Estimates for ideal, clean interfaces

Formula & Method & Remark & Result \\
\hline
P2$_{1}$/m Bi$_{2}$In$_{4}$S$_{9}$(100) covered by P$\bar{4}$m2 InGaP$_{2}$(001) [zincblende (100)] & ML-r²SCAN+rVV10 & - & ideal work of separation (W$_{sep}$) 0.51 J/m² \\
Pm$\bar{3}$m BaMoO$_{3}$(100) covered by P4/mmm FePd(001) & ML-r²SCAN+rVV10 & - & ideal work of separation (W$_{sep}$) 3.27 J/m² \\
C2/m MnPS$_{3}$(001) covered by P$\bar{3}$m1 Ho$_{2}$O$_{2}$Se(0001) & ML-r²SCAN+rVV10 & - & ideal work of separation (W$_{sep}$) 0.36 J/m² \\
F$\bar{4}$3m GaN(110) covered by P4$_{2}$/mnm RuO$_{2}$(101) & ML-r²SCAN+rVV10 & this method failed a lab check: work of separation & ideal work of separation (W$_{sep}$) 2.16 J/m² \\
Fm$\bar{3}$m RbBr(100) covered by P6$_{3}$/mmc V$_{2}$AlC(0001) & ML-r²SCAN+rVV10 & this method failed a lab check: work of separation & ideal work of separation (W$_{sep}$) 0.52 J/m² \\
Rh(001) on top of TiB(101) & ML-r²SCAN+rVV10 & this method has passed no lab check, and failed one on pairs that react & separation work 5.33 J/m² \\
Fm-3m KCl(100) on Fm-3m Li2Se(110) & ML-r²SCAN+rVV10 & - & ideal work of separation (W$_{sep}$) 0.24 J/m² \\
Cmcm ScGe$_{2}$(021) covered by P4/nmm PaAs$_{2}$(001) & ML-r²SCAN+rVV10 & - & ideal work of separation (W$_{sep}$) 1.4 J/m² \\